Machine-learning estimates, not calculations

* Pt₂Si₃ (0001)/Bi (011̄2) stack: surrogate r2SCAN+rVV10 work of separation 1.5 J m⁻²
* K₂PtS₂ (011)/BaMoO₄ (101) stack: surrogate r2SCAN+rVV10 work of separation 0.5 J m⁻²
* Pnma PdSi(011) on Immm Rb2PtS2(001): surrogate r2SCAN+rVV10 (remark: this method failed a lab check: work of separation) work of separation 0.5 J m⁻²
* LaH₂ (111)/NdOBr (001) stack: surrogate r2SCAN+rVV10 (remark: this method failed a lab check: work of separation) work of separation 0.5 J m⁻²
* Nb₃Si₂ (100)/PtSn (101̄0) stack: surrogate r2SCAN+rVV10 work of separation 2.7 J m⁻²
* YbSi₂ (112̄0)/MgB₂ (101̄1) stack: surrogate r2SCAN+rVV10 work of separation 2 J m⁻²
* ZrGe₂ (010)/Gd₂BiO₂ (101) stack: surrogate r2SCAN+rVV10 work of separation 1.7 J m⁻²
* ErMg (100)/BeTe (110) stack: surrogate r2SCAN+rVV10 (remark: this method failed a lab check: work of separation) work of separation 1.6 J m⁻²